Ca2PtSb (space group P21/m) | ML-r²SCAN+rVV10 | bulk elastic modulus 57 GPa
In₄AlSnN₂ (space group P6̄m2, hexagonal) | ML-r2SCAN | bulk elastic modulus 73 GPa
Ta₂VF₁₂ (space group P1̄, triclinic) | ML-r²SCAN+U | bulk elastic modulus 18 GPa
Ba₄In₃Te₂Ir₂Pd₃ (space group C2/m, monoclinic) | ML-r2SCAN | bulk elastic modulus 49 GPa